Estimated by a model fitted to DFT

{"compound": "m-HfO2", "system": "W_{Hf}–C_{i}", "method": "ML-estimated HSE06", "remark": "shallow levels aren't counted", "E(-3/-4) - E_VBM [eV]": 5.29}
{"compound": "low quartz (SiO2)", "system": "Mg_{Si}–Na_{i}", "method": "estimated HSE06", "pairing energy ((Mg_{Si}–Na_{i})′ formed from Mg_{Si}′′ + Na_{i}•, energy released on pairing) [eV]": 2.6}
{"compound": "Si2N2O", "space_group": "#36", "system": "diffusion of interstitial palladium, orthorhombic, +2 charge state", "method": "surrogate r²SCAN", "migration barrier [eV]": 0.59}
{"compound": "2H-AlN", "system": "Hf_{Al}–Al_{i}", "method": "ML-estimated HSE06", "pairing energy ((Hf_{Al}–Al_{i})• formed from Hf_{Al}× + Al_{i}•, energy released on pairing) [eV]": 1.36}
{"compound": "C", "space_group": "#227", "system": "C_{i}–Cr_{i}", "method": "ML-estimated HSE06", "pairing energy ((C_{i}–Cr_{i})•• formed from C_{i}× + Cr_{i}••, energy released on pairing) [eV]": 3.54}
{"compound": "diamond cubic Si", "system": "Cr_{i}–H_{i}", "method": "ML-estimated HSE06", "pairing energy (neutral defects, energy released on pairing) [eV]": 2.1}
{"compound": "B4 ZnO", "system": "sulfur-on-oxygen substitution next to an interstitial vanadium atom", "method": "ML-predicted HSE06", "pairing energy (neutral defects, energy released on pairing) [eV]": 0.1}
{"compound": "zinc-blende GaAs", "space_group": "F-43m", "system": "C on As's site next to Sc on Ga's site", "method": "estimated HSE06", "pairing energy (neutral defects, energy released on pairing) [eV]": 0.19}